## Y15Zn2Cu2Hg10 (space group Cmmm), (041) surface
ML-DFT-r2SCAN results
work function: 3.2 eV

## ZnMn$_2$P$_2$O$_8$ (space group P2$_1$/m)
ML-r2SCAN+U results
hole mass: 8 m_e

## Mg2TaO4 (space group C2221)
ML-r2SCAN+rVV10 results
formation energy: -3.0 eV/atom

## Fd-3m ZnAl2O4(111) on 4H SiC(11-20)
ML-r2SCAN+rVV10 with HSE06 band edges results
valence offset (film less substrate): -2.4 eV

## Pt$_2$Mn$_3$ (space group P4/mmm)
ML-DFT-PBEsol results
resistivity at 300 K: 15 μΩ cm

## a-B$_2$O$_3$-HfO$_2$-P$_2$O$_5$ (molar ratio 43.8:46.2:10)
ML-r2SCAN with HSE06's shift results
remark: a learned potential made the glass; this method failed a lab check
predicted Tauc gap: 6.4 eV

## AlBiBa$_2$Se$_5$ (space group Cmc2$_1$)
ML-r2SCAN+rVV10 results
remark: without LO-TO splitting
highest zone-center phonon: 409 cm-1

## MoPt3 (space group I4/mmm), neutral Pt vacancy, Pt-rich
ML-DFT-r2SCAN results
formation energy: 1.7 eV

## In$_5$Sb$_2$PS$_3$ (space group Pmm2)
ML-HSEsol results
predicted band gap: 0.7 eV

## BaSr$_2$As$_2$O$_8$ (space group Pnnm), (010) facet
ML-DFT-r2SCAN results
ionization potential: 5.7 eV

## 1L-MoTe$_2$ on a VTe$_2$ electrode
ML-r2SCAN+rVV10 with HSE06 band edges results
remark: this method failed a lab check
electron barrier: 1.0 eV

## Ho$_3$LiGe$_2$O$_8$F$_2$ (space group C2/c), S$_{F}$ center, at the defect's most favorable μ limit
ML-r2SCAN with HSE06 band edges results
remark: further charges may be stable
formation energy with Fermi level in mid gap: 2.3 eV

## amorphous Al89Ca11 oxide
ML-r2SCAN with HSE06's shift results
remark: a learned potential made the glass; this method failed a lab check
predicted Tauc gap: 5.5 eV

## GeSbO3(AsO4) (space group P-1)
ML-DFT-r2SCAN results
hole mass: 10 m_e

## TaNb2Ga3O12 (space group Pm), (013) surface
ML-r2SCAN+U results
ionization potential: 7.4 eV

## ordered Sr$_{4.5}$Ca$_{2.5}$Pt$_2$ (space group Immm), (114) facet
ML-DFT-r2SCAN results
surface energy: 0.4 J/m2

## GdTbS$_3$ (space group Pnma)
ML-DFT-HSE06 results
remark: 4f levels left out
predicted band gap: 1.8 eV

## NbTlO$_2$I$_2$ (space group Amm2)
ML-DFT-r2SCAN results
electronic permittivity by r2SCAN: 6.1

## Ni$_9$Mg$_2$Ge$_8$ (space group P6/mmm), (11-20) facet
ML-DFT-r2SCAN results
surface energy: 1.3 J/m2

## Al0.625Ga0.375N/In0.3125Al0.6875N on Al0.625Ga0.375N(0001)
ML-HSE06+SOC results
remark: this method failed a lab check
electron barrier from the first layer into the second: -1.1 eV

## In$_2$NiF$_6$ (space group C2/c)
ML-r2SCAN+U results
remark: without LO-TO splitting
highest zone-center phonon: 509 cm-1

## Mn4Ti3Sn2O18 (space group C2/m)
ML-PBEsol+U, on the structure from r2SCAN+U results
electronic permittivity: 7.1

## a-Si$_{0.74}$B$_{0.14}$Al$_{0.12}$O$_{1.34}$N$_{0.36}$
ML-r2SCAN+rVV10 results
remark: a learned potential made the glass
Young's modulus: 92 GPa

## Pd$_3$OsSc$_2$Si$_4$ (space group Pmm2)
ML-DFT-r2SCAN results
formation energy: -0.8 eV/atom